Estimates, from a fitted model

# ML-estimated bulk modulus [GPa]; ML-estimated room-temperature thermal conductivity [W/m·K]; ML-estimated Young's modulus [GPa]; ML-estimated H_V [GPa]
CaS0.8O0.2: 67 7.8 104 3.15
MoBe0.01W0.99C2: 384 91 601 22.2
Y5O4(TeO3)2Cl3: 72 1.95 83 4.10
TaZn3: 137 53 204 3.51
SCl4: 7.4 1.33 10.9 0.489
Sc4GeO3: 135 17.0 212 10.3
SnPt2: 176 38.5 138 4.22
V4InTe8: 51 1.24 58 2.60
ZrPrOs: 91 7.6 88 4.81
CoCl3: 23.1 1.89 35.1 1.76
Mo0.9Co0.1: 266 25.1 306 6.9
Pm-3m Sc0.44Zr0.56F3.5: 63 5.2 113 3.76
Sr4YB3O10: 79 1.60 100 5.9
Ca3.7Nd0.3Bi3: 41.5 0.77 54 1.72
FeCo3I3Br6: 14.5 1.06 20.3 1.28
Rh4Os: 289 109 414 1.71